Learned estimates of DFT results for materials that may not exist (not simulated directly)

Na2Zr2O7 (Pmna)
functional: ML-HSE06 hybrid DFT
optical permittivity ε_opt: 3.18

LaNiB3O7 (Aem2)
functional: ML-r²SCAN+U and HSE06
optical permittivity ε_opt: 3.51

Mg3SiO5 (P63mc)
functional: ML-r2SCAN meta-GGA
optical permittivity ε_opt: 2.78

Ti2PtO6 (Pnnm)
functional: ML-r²SCANh
optical permittivity ε_opt: 6.74

NiGeCl6 (P21212)
functional: ML-r²SCAN+U and HSE06
optical permittivity ε_opt: 3.06

FrKCl2O8 (R-3m)
functional: ML-r2SCAN meta-GGA
optical permittivity ε_opt: 2.21

Al2CuLiS4 (I-4)
functional: ML-r2SCAN meta-GGA
optical dielectric constant calculated with r2SCAN: 4.98

Li2HgGeSe4 (Pna21)
functional: ML-r2SCAN meta-GGA
optical dielectric constant calculated with r2SCAN: 6.01